According to ML-r²SCAN+U and HSE06, CoGeO6Tl2 (No. 146) has an εs of 15.9. At the ML-r²SCAN+U and HSE06 level, O6PScY2 (No. 146) shows an εs of 16.8. According to ML-r2SCAN, O7STe2 (No. 31) has an εs of 16.0. At the ML-r²SCAN+rVV10 and HSE06 level, Cl6KNa2Sc (No. 12) shows an εs of 5.91. According to ML-r²SCAN and PBEsol+U, LaMg8S2ScSe9 (No. 82) has an εs of 9.0. At the ML-r2SCAN level, Cs4F5Rb (No. 87) shows an εs of 8.8. According to ML-r2SCAN, AsO5Pa (No. 15) has an εs of 10.7. At the ML-r²SCAN and r²SCAN+rVV10 level, CdLi2S4Zr (No. 23) shows an εs of 16.7. According to ML-r²SCAN+rVV10 and HSE06, GdH2NS5 (No. 4) has an εs of 7.8. At the ML-r2SCAN level, FeSi2 (No. 64) shows an εs of 38.5. At the ML-r2SCAN level, As2O5 (No. 63) shows an εs of 9.9. According to ML-r2SCAN, CaF8Mg2Sr (No. 82) has an εs of 10.7.